{"compound": "Rb2IrIBr10", "space_group": "Cc", "method": "ML-r2SCAN+rVV10", "electron effective mass m* [m_e]": 2.8}
{"compound": "LiBe2AlSe4", "space_group": "I-4", "method": "ML-r2SCAN meta-GGA", "electron effective mass m* [m_e]": 0.40}
{"compound": "Ba3Mn2TaO9", "space_group": "C2", "method": "ML-r2SCAN meta-GGA", "electron effective mass m* [m_e]": 1.34}
{"compound": "KMnIrCl6", "space_group": "P312", "method": "ML-r2SCAN+rVV10", "electron effective mass m* [m_e]": 7.4}
{"compound": "C6H5N2KO6", "space_group": "C2", "method": "ML-r2SCAN+rVV10", "electron effective mass m* [m_e]": 7.2}
{"compound": "Ca12AsP5Br6", "space_group": "P1", "method": "ML-r2SCAN+rVV10", "electron effective mass m* [m_e]": 0.59}
{"compound": "BaSn2As2", "space_group": "P42mc", "method": "ML-r2SCAN+rVV10", "electron effective mass m* [m_e]": 0.35}
{"compound": "C16H13BrN2O4S", "space_group": "P-1", "method": "ML-r2SCAN+rVV10", "electron effective mass m* [m_e]": 8.8}
{"compound": "K2CdInIrO5", "space_group": "C2/c", "method": "ML-r2SCAN meta-GGA", "electron effective mass m* [m_e]": 0.50}
{"compound": "ZnY2S4", "space_group": "R3m", "method": "ML-r2SCAN meta-GGA", "electron effective mass m* [m_e]": 0.46}
{"compound": "CsTa(PO4)2", "space_group": "P-3m1", "method": "ML-r2SCAN meta-GGA", "electron effective mass m* [m_e]": 1.03}
{"compound": "Rb2YTi6PO17", "space_group": "P-1", "method": "ML-r2SCAN meta-GGA", "electron effective mass m* [m_e]": 9.9}
{"compound": "RaSbO2", "space_group": "C2/m", "method": "ML-r2SCAN meta-GGA", "electron effective mass m* [m_e]": 0.54}
{"compound": "Lu2Zn2O5", "space_group": "Pca21", "method": "ML-r2SCAN+rVV10", "electron effective mass m* [m_e]": 0.39}
{"compound": "Sr2MgZrS5", "space_group": "Cmc21", "method": "ML-r2SCAN meta-GGA", "electron effective mass m* [m_e]": 0.69}
{"compound": "N2InCaO6", "space_group": "R3", "method": "ML-r2SCAN+U", "electron effective mass m* [m_e]": 10.0}
{"compound": "PtSnO4", "space_group": "C2/m", "method": "ML-r2SCAN+rVV10", "electron effective mass m* [m_e]": 0.90}
{"compound": "Tl2CuBr2F2", "space_group": "I41/a", "method": "ML-r2SCAN+rVV10", "electron effective mass m* [m_e]": 8.6}
{"compound": "KMnNiSbO6", "space_group": "Pbcn", "method": "ML-r2SCAN+U", "electron effective mass m* [m_e]": 4.0}
{"compound": "Hf4TiNi3MoO16", "space_group": "P1", "method": "ML-r2SCAN+U", "electron effective mass m* [m_e]": 10.0}
{"compound": "K3CaGeP3O12", "space_group": "P21/c", "method": "ML-r2SCAN meta-GGA", "electron effective mass m* [m_e]": 0.65}
{"compound": "Os2Ge3", "space_group": "P-4c2", "method": "ML-r2SCAN meta-GGA", "electron effective mass m* [m_e]": 1.42}
{"compound": "Ac4In2Mo3Se3N12", "space_group": "P63/m", "method": "ML-r2SCAN, without spin-orbit coupling, over all directions", "electron effective mass m* [m_e]": 1.32}
{"compound": "Bi2MnHfO6", "space_group": "Pna21", "method": "ML-r2SCAN+U", "electron effective mass m* [m_e]": 0.65}
{"compound": "Sr2ScZn4GaMoO12", "space_group": "R3m", "method": "ML-r2SCAN meta-GGA", "electron effective mass m* [m_e]": 2.26}
{"compound": "K3SrUCu2Br6Cl6", "space_group": "P-1", "method": "ML-r2SCAN+U+rVV10", "electron effective mass m* [m_e]": 11.6}
{"compound": "Ba2Sn3O8", "space_group": "C2/m", "method": "ML-r2SCAN meta-GGA", "electron effective mass m* [m_e]": 0.37}
{"compound": "Cr9O10", "space_group": "P-1", "method": "ML-r2SCAN+U", "electron effective mass m* [m_e]": 4.5}
{"compound": "Li7Ni2N3", "space_group": "P213", "method": "ML-r2SCAN+rVV10", "electron effective mass m* [m_e]": 2.16}
{"compound": "PoF4", "space_group": "R-3m", "method": "ML-r2SCAN+rVV10", "electron effective mass m* [m_e]": 0.82}
{"compound": "TlGa3(BO3)4", "space_group": "R32", "method": "ML-r2SCAN+rVV10", "electron effective mass m* [m_e]": 0.57}
{"compound": "(As3N5H5Cl4)(As2O2NCl4)", "space_group": "P-1", "method": "ML-r2SCAN+rVV10", "electron effective mass m* [m_e]": 2.63}